Neural-network predictions for materials that may not exist (not simulated directly)

compound, symmetry, case, functional, migration energy [eV]
Co3Al2B2, "Cmmm, #65", "boron vacancy hopping, path: the easiest", ML-r2SCAN on a learned potential's paths, 1.0
Sm3O3(PO4), "P21/c, #14", "oxygen vacancy hopping, ion charge: 1, path: the easiest", ML-r2SCAN on a learned potential's paths, 0.6
Ti6Mn5Fe, "Immm, #71", "migration of the titanium interstitial, path: the easiest", ML-r2SCAN on a learned potential's paths, 0.4
MnNb2Fe3N3, Pm-3m, "N migration by the interstitial mechanism, path: the easiest", ML-r2SCAN on a learned potential's paths, 1.7
Pb3Ga3Si2SbO14, P321, "Pb migration by the interstitial mechanism, charge: 2, path: the easiest", ML-HSE06 on a learned potential's paths, 0.3
SmSc7Al24N32, "C2/c, #15", "nitrogen vacancy hopping, ion charge: -3, path: the easiest", ML-r2SCAN on a learned potential's paths, 2.4
Ge23O44(CO4), "C2, #5", "carbon vacancy hopping, ion charge: 1, path: the easiest", ML-HSE06 on a learned potential's paths, 2.8
Fe11Pd5, "Pm-3m, #221", "iron vacancy hopping, path: the easiest", ML-r2SCAN on a learned potential's paths, 0.6